Q: What does ML-r2SCAN meta-GGA give for SmAuSr3 [No. 65]?
A: The interband ε2 averaged over 800–2500 nm is 29.4.

Q: What does ML-r2SCAN meta-GGA give for Ca4Fe2Ni2P6PdPt [No. 1]?
A: The interband ε2 averaged over 800–2500 nm is 26.2.

Q: What does ML-r2SCAN meta-GGA give for Y2Al5 [No. 12]?
A: The interband ε2 averaged over 800–2500 nm is 37.7.

Task: estimate the ML-r2SCAN meta-GGA result for Sr2Sn3 [No. 127].
Answer: interband ε2 averaged over 800–2500 nm 24.5

Q: What does ML-r2SCAN meta-GGA give for Rh5NbSn2 [No. 55]?
A: The interband ε2 averaged over 800–2500 nm is 43.6.

Q: What does ML-r2SCAN meta-GGA give for AlGa2PdPt8 [No. 111]?
A: The interband ε2 averaged over 800–2500 nm is 44.7.

Task: estimate the ML-r2SCAN meta-GGA result for Pt8HAs2 [No. 160].
Answer: interband ε2 averaged over 800–2500 nm 50.9

Task: estimate the ML-r2SCAN meta-GGA result for Ge6Cu5Si [No. 65].
Answer: interband ε2 averaged over 800–2500 nm 58.0

Q: What does ML-r2SCAN meta-GGA give for Ba2Mg6ZnSn [No. 166]?
A: The interband ε2 averaged over 800–2500 nm is 34.1.

Task: estimate the ML-r2SCAN meta-GGA result for Mg2Pt9Zn [P4/mmm].
Answer: interband ε2 averaged over 800–2500 nm 40.8

Q: What does ML-r2SCAN meta-GGA give for PtZn6Ga2 [Immm]?
A: The interband ε2 averaged over 800–2500 nm is 49.9.

Task: estimate the ML-r2SCAN meta-GGA result for CaMgCu2Si2 [No. 164].
Answer: interband ε2 averaged over 800–2500 nm 16.1